# Surrogate-model predictions for real and hypothetical materials (not calculations)

According to ML-r2SCAN+rVV10, amorphous Si72Sb23Ti5 oxide (remark: a learned potential made the glass) has a formation energy per atom of -2.62 eV atom⁻¹.
According to ML-DFT-r2SCAN, U₂CrGa₂TeO₁₅ in No. 1 has a bulk modulus B of 62 GPa.
At the ML-B3LYP level, Ge₂As₂S₇ in No. 14 shows a static εr of 6.7.
According to ML-DFT-r2SCAN, a-SiO₂ with a crystalline Ru₃W overlayer (remark: a learned potential made the glass; this method failed a lab check) has an effective work function (EWF) of 4.48 eV.
At the ML-r2SCAN+rVV10 level, the (0001) surface of BiInTe3 in R-3 shows an ionisation energy of 5.54 eV.
At the ML-r2SCAN+rVV10 level, FrAlP2S7 in P2 shows a CBM effective mass of 1.56 m_e.
According to ML-DFT-HSE06, YCd₃(OH)₆Br₃ in No. 164 has an estimated bandgap of 3.66 eV.
According to ML-DFT-r2SCAN, LaYScAlRh4 in P4/mmm has an estimated bandgap of 0.00 eV.
According to ML-DFT-r2SCAN, the (110) surface plane of PbMg₁₅Te₁₆ (lead magnesium telluride) in No. 217 has an ionisation energy of 5.74 eV.
According to ML-HSE06+SOC, GaSb/In0.625Al0.375As0.5Sb0.5 on GaAs0.3125Sb0.6875(110) (remark: this method failed a lab check) has a VBO (first layer relative to the second layer) of 0.40 eV.
At the ML-r2SCAN+rVV10 level, bilayer V2RbS4 (remark: this method failed a lab check) shows a work of separation of 0.325 J m-2.
According to ML-DFT-r2SCAN, a neutral Zn vacancy in Mg3Ag2Zn2 in I4mm (Zn-rich) has a defect formation enthalpy ΔHf of 0.34 eV.
At the ML-DFT-r2SCAN level, Sm5Te2H5O3 in P222 shows a CBM effective mass of 1.52 m_e.
According to ML-DFT-r2SCAN, the (110) surface of Sr6V3Zn6As2N11 in P-1 has an ionisation energy of 3.28 eV.
At the ML-DFT-r2SCAN level, La2SiGe8N14 in P-1 (at 300 K) shows an isotopically pure lattice thermal conductivity of 4.6 W/mK.
At the ML-r2SCAN+rVV10 level, tetragonal Ti₅Te₄(100) grown on Ta₅Te₄(100) [I4/m], fit 3 (remark: this method failed a lab check) shows a work of separation of 0.47 J m-2.
According to ML-HSE06+SOC, the Ge/Si₀.₈₁₂₅Ge₀.₁₅₆₂₅Sn₀.₀₃₁₂₅ interface on Si₀.₇₅Ge₀.₂₅(110) (remark: this method failed a lab check) has a CBO (second layer relative to the first layer) of -0.21 eV.
According to ML-DFT-r2SCAN, Pt as a dilute alloying solute in Ti in No. 194 has a solution energy referenced to the solute's elemental chemical potential of -1.80 eV.
At the ML-HSE06+SOC level, the Ge/SiGe (Ge fraction 0.6875) interface on GaAs(001) (remark: this method failed a lab check) shows a VBO (first layer relative to the second layer) of 0.23 eV.
According to ML-DFT-r2SCAN, the (201) surface of Tb2Au2In in P4/mbm has a surface energy per unit area of 1.06 J m-2.
At the ML-r2SCAN with HSE06's shift level, amorphous (Al₂O₃)₀.₃₉₄(SiO₂)₀.₄₈₂(B₂O₃)₀.₀₆₆(ZrO₂)₀.₀₅₈ (remark: a learned potential made the glass; this method failed a lab check) shows an estimated Tauc band gap of 5.92 eV.
At the ML-HSE06 on a learned potential's paths level, Ca vacancy (V_Ca) diffusion in Ca₂MgCdS₄ (calcium magnesium cadmium sulfide) in No. 12 (ion charge: 2, path: the easiest) shows a diffusion barrier of 1.11 eV.
At the ML-DFT-HSE06 level, ZnIrGe5P3 in Imm2 shows an estimated bandgap of 0.50 eV.
According to ML-r2SCAN+rVV10, amorphous In₅₆P₁₃S₃₁ (remark: a learned potential made the glass) has a formation energy per atom of -0.40 eV atom⁻¹.